crystal & space group & functional & maximum ρλ over the transport axes [×10⁻¹⁶ Ω m²] \\
\hline
HfMo$_{3}$Ga$_{2}$C$_{2}$ & P3m1 & ML-DFT (r2SCAN) & 50 \\
NiLu$_{3}$Pt$_{12}$ & P4/mmm & ML-DFT (r2SCAN) & 18.9 \\